Estimates, from a fitted model

ML-estimated Young modulus [GPa]:
Ti3Si0.61Ge0.39C2 | 321
Ag3Dy2Ge3Yb | 118
AlAu3 | 65
CuFeSm | 72
NiCo0.5Fe1.5Si | 198
C5FeMoTaTiZr | 394
Au31Hf9 | 137
Er0.6003Y0.0667Yb0.667Lu0.667Si2O7 | 192
GaTa2 | 253
Ni0.34Cu0.66 | 159
Er2Bi2Lu2Zr6O21 | 195
C20Eu4Mg3Si5 | 159
Mn2N2O | 140
Mn1.5Fe1.5Sn | 129
BiCuOW | 79
TmV6 | 106
Ta0.2475Eu0.0825Fe0.335Al0.335 | 204
Ba16C11Cu6In8Ta2 | 58
La0.45Sr0.55B6 | 341
Sr6Y4Nb3FeO21 | 178
Cu5Ga8 | 114
TiC0.32N0.68 | 474
Gd2MgSi2 | 133
ZrGe6Ru6 | 254